Surrogate-model predictions

ML-r2SCAN+rVV10 gives cubic LiCl (100)/NaCl-type HoN (100) a work of separation of 0.88 J/m².
ML-r2SCAN+rVV10 predicts that I4/mcm Pt3Ge(101) on Pnma Co2Si(001) has a work of separation of 3.64 J/m².
ML-r2SCAN+rVV10 gives hexagonal Nb3Te4 (10-10)/orthorhombic PdSi (011) a work of separation of 1.51 J/m².
ML-r2SCAN+rVV10 gives L12 ThRh3 (111)/hexagonal ScAl3C3 (0001) (remark: this method failed a lab check: work of separation) a work of separation of 2.07 J/m².
ML-r2SCAN+rVV10 gives hexagonal Li3As (0001)/rhombohedral Al4C3 (0001) a work of separation of 0.66 J/m².
ML-r2SCAN+rVV10 gives cubic Rb2O (111)/cubic GeTe (110) a work of separation of 0.41 J/m².
ML-r2SCAN+rVV10 gives P42/mnm SnO2(100) on Fm-3m Li2S(110) a work of separation of 0.97 J/m².
ML-r2SCAN+rVV10 predicts that monoclinic Nb2Se (001)/rutile-type RuO2 (101) has a work of separation of 2.13 J/m².
ML-r2SCAN+rVV10 gives I41/amd ScVO4(101) on Fm-3m CaF2(111) a work of separation of 0.86 J/m².
ML-r2SCAN+rVV10 predicts that bct In (101)/tetragonal CuGaTe2 (103) (remark: this method failed a lab check: work of separation) has a work of separation of 0.83 J/m².
ML-r2SCAN+rVV10 predicts that orthorhombic Ti6Ge5 (010)/cubic AlAs (100) (remark: this method failed a lab check: work of separation) has a work of separation of 1.77 J/m².
ML-r2SCAN+rVV10 predicts that hexagonal ZrB2 (11-20)/cubic ScAl3 (100) has a work of separation of 3.21 J/m².